Q: What does ML-r2SCAN and HSE06 give for Sn2IrRhTa2 (space group Pm)?
A: The electronic permittivity is 16.0.

Q: What does an ML model of a dielectric-dependent hybrid with spin–orbit coupling give for Pb0.5Ca0.5HfO3/potassium tantalate, pseudomorphic on PrScO3(001) (remark: this method failed a lab check)?
A: The hole barrier from the first layer into the second is 1.02 eV.

Task: estimate the ML-r2SCAN with HSE06 band edges result for a H_i center in RuPS (space group P2_1/c) (remark: further charges may be stable).
Answer: transition level above valence band (+1/0) 0.91 eV

Task: estimate the ML-r2SCAN+rVV10 result for the NpCeTl2S4 (111) surface (space group P2/m).
Answer: ionization energy 3.56 eV

Q: What does ML-r2SCAN+rVV10 give for PaPbRb2Se4 (space group P2/m) (remark: without LO-TO splitting)?
A: The top optical phonon is 184 cm-1.

Task: estimate the ML-r2SCAN+rVV10 result for the GaTlO2 (110) surface (space group P4_1).
Answer: surface energy 0.73 J/m2

Task: estimate the ML-DFT (r2SCAN) result for Ga3Co2V (space group P4/mmm).
Answer: bulk modulus 145 GPa

Q: What does ML-DFT (r2SCAN) give for Al11PdCa (space group C2/m)?
A: The predicted band gap is 0.00 eV.

Q: What does ML-DFT (r2SCAN) give for the SiGe(001)/copper disulfide interface?
A: The interface energy is -0.22 J/m².

Q: What does ML-r2SCAN with HSE06 band edges give for VNi2Ga on Si(111), with segregated Zn (remark: this method failed a lab check)?
A: The electron barrier is 0.49 eV.

Q: What does ML-r2SCAN+rVV10 give for Ga2PTe (space group P-3m1)?
A: The mean lattice thermal conductivity with one isotope of each element at 300 K by the Boltzmann equation in r2SCAN is 21.4 W/(m K).

Q: What does ML-DFT (r2SCAN) give for the MoB3As5 (01-13) surface (space group P3m1)?
A: The ionization energy is 5.03 eV.

Q: What does ML-DFT (r2SCAN) give for amorphous Al51Si49 oxynitride with 28% N (remark: a learned potential made the glass)?
A: The static dielectric constant is 7.43.

Task: estimate the ML-hybrid DFT (HSE06) result for P on Te's site in Zn2HgSnTe4 (space group I-42m) (remark: further charges may be stable).
Answer: transition level above valence band (0/-1) 0.00 eV

Q: What does ML-hybrid DFT (HSE06) give for ScCaSbO5 (space group C2/c)?
A: The predicted band gap is 4.85 eV.

Q: What does ML-DFT (r2SCAN) give for UHfLiSr3O8 (space group Cm)?
A: The predicted band gap is 1.65 eV.

Q: What does ML-DFT (r2SCAN) give for paired Y-on-Pt and Pt-on-Y antisites in Pt6ScY (space group P4/mmm) (charge: 0)?
A: The energy to exchange two nearby atoms is 3.12 eV.

Task: estimate the ML-DFT (r2SCAN) result for Zn4BiLa2Si3 (space group P-4m2).
Answer: predicted band gap 0.00 eV

Task: estimate the ML-DFT (r2SCAN) result for the SnNbMn (010) surface (space group Cmcm).
Answer: surface energy 1.12 J/m2

Task: estimate the ML-DFT (r2SCAN) result for V in Rh at 750 K.
Answer: free energy of segregation to grain boundaries -0.12 eV

Task: estimate the ML-r2SCAN+rVV10 result for the ScCe2K3Se6 (11-1) surface (space group C2/m).
Answer: surface energy 0.54 J/m2

Task: estimate the ML-DFT (r2SCAN) result for Ga2ScMg7Sb3 (space group P4/m).
Answer: energy of formation -0.36 eV/atom

Task: estimate the ML-r2SCAN with HSE06 band edges result for a Si_P center in iron diphosphide (space group Pnnm) (in the growth limit that most favours this defect) (remark: further charges may be stable).
Answer: formation energy with Fermi level in mid gap 1.06 eV

Task: estimate the ML-DFT (r2SCAN) result for the Hf7BiCd8O24 (20-1) surface (space group P-1).
Answer: surface energy 1.14 J/m2